# Learned estimates of DFT results (not first-principles results)

ML-r2SCAN meta-GGA predicts that a Ru₃N/amorphous HfSiO₄ gate stack (remark: a learned potential made the glass) has an unrelaxed W_sep of 1.0 J m-2. ML-r2SCAN meta-GGA gives SrYAu2Al4 (Amm2) a shear modulus of 50 GPa. ML-r²SCAN+rVV10 predicts that C₁₀H₁₀AuN₂O₂S₈ (P2₁/c, no. 14) has an enthalpy of formation of 0.0 eV atom⁻¹. ML-r2SCAN meta-GGA predicts that the (110) surface of Ag3MoTe4 (P-43m) has a γ_surf of 0.3 J m-2. ML-HSE06 hybrid DFT gives amorphous La₀.₅₂Si₀.₄₁Sr₀.₀₇O₁.₆₇ (remark: a learned potential made the glass) an estimated electronic band gap taking tail states into account of 5.5 eV. ML-HSE06 with spin–orbit coupling gives the In₀.₀₆₂₅Al₀.₃₁₂₅Ga₀.₆₂₅N/In₀.₁₂₅Al₀.₃₇₅Ga₀.₅N interface, pseudomorphic on GaN(0001) (remark: this method failed a lab check) a valence band offset (In₀.₀₆₂₅Al₀.₃₁₂₅Ga₀.₆₂₅N relative to In₀.₁₂₅Al₀.₃₇₅Ga₀.₅N) of -0.1 eV. ML-r2SCAN meta-GGA gives AgOs on amorphous Al2O3 (remark: a learned potential made the glass; this method failed a lab check) an effective work function (EWF) of 4.1 eV. ML-r2SCAN meta-GGA predicts that ordered Ba₀.₇₅Ca₀.₂₅HfO₃ (Im-3m, no. 229) has a high-frequency dielectric constant of 4.3.